Estimates, from a fitted model

For each compound: ML-estimated band gap [eV]; ML-estimated high-frequency dielectric constant; ML-estimated Debye temperature [K]
Ag2In2TeS3 | 1.60 6.7 190
La2Mo0.95W0.05O6 | 3.59 4.1 360
Sn2SbS1.64Se0.36I3 | 1.56 9 150
Sn0.7Al0.3O2 | 4.24 3.7 610
B0.05Ge0.95Al3SbTe7 | 1.04 11 180
La1.9Y0.1O3 | 5.43 4.0 360
K2Nd2Ge3O10 | 4.58 3.3 410
S2CdAsP | 2.03 7.4 230